Estimates, from a fitted model

For each compound: ML-estimated band gap [eV]; ML-estimated bulk modulus [GPa]; ML-estimated characteristic Debye temperature [kelvin]; ML-estimated heat conductivity [W/m·K]; ML-estimated static dielectric constant
LaDy3Se6 = 1.50, 68, 230, 1.06, 18.9
ZnSiAsP (Cc) = 1.92, 86, 390, 11.7, 11.7
Cu2Se4SiSr = 2.44, 55, 250, 0.75, 10.8
Cs2SCl6 = 2.74, 13.3, 150, 0.67, 6.7
Mn3Sb2O8 = 2.49, 154, 470, 4.62, 14.1
monoclinic MgZn5O6 (C2/m) = 3.68, 136, 440, 13.5, 8.3
CrCuCO = 1.39, 118, 400, 7.0, 13.3
Ba2MoO5 = 3.48, 64, 310, 1.64, 16.6
Ag2Al2S3Se = 3.06, 66, 250, 0.63, 7.8
Cs2KLaI6 = 4.02, 10.6, 100, 0.459, 6.5
Al6Au5O15F3 = 2.62, 119, 410, 5.8, 7.9
Ca4Bi5.8Gd0.2O13 = 3.05, 63, 270, 1.44, 27.8
CdP = 1.00, 66, 260, 2.34, 20.4
Cr2W0.19Mo0.81O6 = 1.47, 197, 620, 6.8, 19.0
Cs3CdSn3As5O18 = 3.75, 55, 300, 1.42, 9.1
TlSmP2S6 = 2.55, 31.1, 200, 0.81, 13.3
BSe = 2.78, 41.0, 340, 80, 7.3
PdC4S2Br2 (C2/c) = 2.21, 12.6, 160, 2.45, 5.2
orthorhombic Al4Ga2O9 (Pbam) = 6.79, 216, 790, 8.9, 10.8
Te0.22Se0.78 = 1.42, 17.4, 160, 1.24, 15.9
Ta3Se10Cl3 = 1.07, 27.9, 170, 1.42, 11.9
monoclinic AsScP2O6 (P2_1) = 4.00, 39.8, 370, 4.25, 8.1
LiNb2PS10 = 1.70, 23.0, 250, 1.76, 8.4
Ga1.8Rb0.3S2.7 = 3.19, 37.0, 270, 1.64, 9.5